Estimates for ideal, clean interfaces

TiB2(0001) on top of TbZn(100)
functional: ML-r²SCAN+rVV10
work per unit area to separate the interface into two free surfaces: 4.4 J m-2

P4/mmm MnAl(001) on Fm-3m Rb2Se(111)
functional: ML-r²SCAN+rVV10
remark: this method failed a lab check: work of separation
work per unit area to separate the interface into two free surfaces: 0.27 J m-2

P42/mnm MoO2(101) on I-42d SiO2(101)
functional: ML-r²SCAN+rVV10
remark: this method failed a lab check: work of separation
work per unit area to separate the interface into two free surfaces: 2.79 J m-2

Ni2Si(001) on top of ThS2(011)
functional: ML-r²SCAN+rVV10
remark: this method failed a lab check: work of separation
work per unit area to separate the interface into two free surfaces: 1.73 J m-2

I4/mcm RbN3(001) on I-42d ZnSnSb2(100)
functional: ML-r²SCAN+rVV10
work per unit area to separate the interface into two free surfaces: 0.52 J m-2

HoMg(100) on top of cubic PbTiO3(110)
functional: ML-r²SCAN+rVV10
remark: this method failed a lab check: work of separation
work per unit area to separate the interface into two free surfaces: 3.51 J m-2

ZrH2(112) on top of PdCoO2(01-12)
functional: ML-r²SCAN+rVV10
work per unit area to separate the interface into two free surfaces: 2.7 J m-2

Mo2B(001) on top of YMg(100)
functional: ML-r²SCAN+rVV10
work per unit area to separate the interface into two free surfaces: 4.01 J m-2